1L-PbI₂ on a 1T-TaSe₂ electrode by ML-r²SCAN+rVV10 => rigid work of separation 0.2 J m⁻²
cubic HfRu (110) on top of rhombohedral GaF₃ (101̄4) by ML-r²SCAN+rVV10 (remark: this method failed a lab check) => ideal work of separation (W_sep) 2.4 J m⁻²